Machine-learned estimates follow: all values approximate what the named method would give, and none is a calculation or measurement. Some random noise has been added.

With exchange and correlation described by ML-predicted r2SCAN, the work of separation (relaxed, with the impurity staying on whichever surface gives the lower energy) for Au(111) on Nb-ended NbB2(0001) (aluminium diboride structure) with Cl at an areal density of 11.0 nm^-2 trapped beneath the film (remark: not checked against measurements) is 0.24 J/m2.
Result for molybdenum disilicide-type MoSi2(110) coated with Bi(0001), with a sheet density of 2.4e14 Cl atoms per cm² at the boundary (remark: not checked against measurements), ML-predicted r2SCAN level, work of separation: about 0.33 J/m2.
For the Cu_i defect immediately neighbouring the Mn-on-Si substitution in 4H-SiC, the ML-predicted HSE06 defect-pair binding energy (all species neutral, positive for attraction) is 2.9 eV.
The table lists the ML-predicted HSE06 pairwise binding energy for a pair of adjacent defects in Si2N2O comprising a single Ba atom replacing N and one Pt atom in an interstitial position (remark: all defects neutral) as 5.45 eV.
The ML-predicted r2SCAN work of separation (relaxed separated slabs minus the joined interface, per unit area, with the impurity on its preferred side) for the W(110)/Mo-ended Mo2B(001) (CuAl2 structure) stack with 6.5e14 S atoms per square centimetre between the layers (remark: not checked against measurements) is 1.54 J/m2.
In this work, the segregation energy per dopant atom for the Nb_i defect at an interface site in the NbH2/Si(110) stack (remark: an idealized interface) at the ML-predicted r2SCAN level is -2.3 eV.
In ML-predicted r2SCAN, the bulk-to-interface transfer energy (dopant energy at the best interface site minus that in the semiconductor) associated with the As-on-Si substitution at the interface of PtSi on SiGe(110) (remark: an idealized interface) is about -0.8 eV.
Result for a pair of adjacent defects in silicon comprising one Sn atom in place of a host Si atom and C on a host lattice site, ML-predicted HSE06 level, neutral-pair binding energy: about 0.43 eV.
The ML-predicted HSE06 data give the neutral-pair binding energy for the Sc monovacancy immediately neighbouring the P-on-O substitution in bixbyite Sc2O3 as about 5.0 eV.
In the case of Mo at an interstitial site paired with the C interstitial at nearest-neighbour distance in Si, the neutral-state binding energy from ML-predicted HSE06 is 1.8 eV.
Estimated binding energy for the nearest-neighbour pair of an interstitial Cl atom and P on a host lattice site in germanium (remark: all defects neutral) (ML-predicted HSE06): 0.2 eV.
In the case of a defect pair in SiO2 with the Zn interstitial next to interstitial Zr, the pairing energy (isolated neutral defects minus neutral pair, positive if bound) from ML-predicted HSE06 is 0.2 eV.
If you need the relaxed work of separation (cost per unit area of detaching the film, with the impurity on the more favourable face) for molybdenum disilicide-type MoSi2(001) coated with Al(001), with Zr at an areal density of 9.8 nm^-2 at the boundary (remark: this method has passed no lab check, and failed one on pairs that react), ML-predicted r2SCAN+rVV10 gives about 4.24 J/m².
Turning to Cu(111) on Al2O3(0001) (corundum structure) with N at an areal density of 3.8 nm^-2 where the two meet (remark: not checked against measurements), the ML-predicted r2SCAN interfacial work of separation amounts to 0.71 J/m2.
For a system consisting of MgO(001) (rock salt structure) coated with Cu3Au(111), with 2.3 atoms of C per square nanometre at the boundary (remark: not checked against measurements), the ML-predicted r2SCAN interfacial work of separation (both surfaces relaxed, impurity retained by the one that binds it more strongly) is 0.5 J/m2.
